Calculated results with some random noise added

| formula | symmetry | system | theory | remark | result |
|---|---|---|---|---|---|
| monoclinic HfO2 | - | S-W pair (SO–WHf) | approximate HSE06 | a level of S_O–W_Hf may be missing | binding energy (positive if they attract) (Fermi level at mid-gap) 0.29 eV |
| wurtzite GaN | P6_3mc | Ca-Mn pair (CaGa–MnGa) | approximate HSE06 | - | binding energy (positive if they attract) (Ca_Ga(-1) + Mn_Ga(-1) → Ca_Ga–Mn_Ga(-2)) -0.35 eV |
| α-Al2O3 | R-3c | Ca on Al's site next to Ca on Al's site | approximate HSE06 | the host may rearrange around Ca_Al–Ca_Al(+2) | binding energy (positive if they attract) (Fermi level at the valence band's top) 0 eV |
| 4H-SiC | - | P-F pair (P_Si–F_i) | approximate HSE06 | - | binding energy (positive if they attract) (P_Si(+1) + F_i(+1) → P_Si–F_i(+2)) -0.25 eV |